Machine-learning estimates, not calculations

surrogate r2SCAN+rVV10 run on Pt(001) in contact with Y-terminated aluminium diboride-structured YB2(0001) (remark: this method has passed no lab check, and failed one on pairs that react) finished: ideal work of separation (W_sep) = 5.26 J m-2
surrogate r2SCAN+rVV10 run on ThRh3(100) (Pm-3m)/PdCoO2(01-15) (R-3m) junction finished: separation work = 3.17 J m-2
surrogate r2SCAN+rVV10 run on LaOF(001) (P4/nmm)/MnO(100) (Fm-3m) junction finished: separation work = 1.13 J m-2
surrogate r2SCAN+rVV10 run on NdGa2(0001) (P6/mmm)/Ga2O3(0001) (R-3c) junction (remark: this method failed a lab check: work of separation) finished: separation work = 2.5 J m-2
surrogate r2SCAN+rVV10 run on Nb3Pt(100) (Pm-3n)/SrSn2As2(0001) (R-3m) junction finished: separation work = 2.17 J m-2
surrogate r2SCAN+rVV10 run on P42/mnm MoO2(001) on Pm-3m TmAu(100) finished: separation work = 3.7 J m-2
surrogate r2SCAN+rVV10 run on YMg(100) (Pm-3m)/Pd2Ge(10-10) (P-62m) junction finished: separation work = 3.45 J m-2
surrogate r2SCAN+rVV10 run on P42/mnm MoO2(101) on Pnna BiNbO4(010) (remark: this method failed a lab check: work of separation) finished: separation work = 1.48 J m-2